ML estimates for real and hypothetical materials (not first-principles results)

With ML-r2SCAN with HSE06 band edges, we obtain for S vacancy in ZnS in P42/m (remark: further charges may be stable) a (0/+) charge transition level above the VBM of 1.53 eV.
With ML-DFT-HSE06, we obtain for H at an interstitial site in niobium pentoxide in #63 (remark: further charges may be stable) a (0/+) charge transition level above the VBM of 3.78 eV.